At the ML-r2SCAN+rVV10 level, R-3m BaNiF6(10-10) on P4/nmm WO3(001) (remark: this method failed a lab check) shows a work of interfacial separation of 0.38 J/m^2.

At the ML-r2SCAN+rVV10 level, Pm-3m TbZn(100) on P21/c Ba3As14(010) (remark: this method failed a lab check) shows a work of interfacial separation of 2.90 J/m^2.

According to ML-r2SCAN+rVV10, Fm-3m KCl(100) on P4/nmm ThOTe(001) (remark: this method failed a lab check) has a work of interfacial separation of 0.21 J/m^2.

According to ML-r2SCAN+rVV10, a R-3m CaGa2As2(20-25)/P2_1/c Ca3WO6(001) stack (remark: this method failed a lab check) has a work of interfacial separation of 1.18 J/m^2.

At the ML-r2SCAN+rVV10 level, a R-3m RbHoO2(10-14)/R-3m RbDyO2(0001) stack, coincidence cell 2 (remark: this method failed a lab check) shows a work of interfacial separation of 0.29 J/m^2.

At the ML-r2SCAN+rVV10 level, Im-3m Na(100) on Ia-3 Gd2O3(110) (remark: this method failed a lab check) shows a work of interfacial separation of 0.67 J/m^2.

At the ML-r2SCAN+rVV10 level, Fm-3m Yb(111) on P6/mmm YCu5(0001) (remark: this method failed a lab check) shows a work of interfacial separation of 2.57 J/m^2.

According to ML-r2SCAN+rVV10, a Cmcm YSi(010)/P2_1/c Sr2B2O5(001) stack (remark: this method failed a lab check) has a work of interfacial separation of 0.93 J/m^2.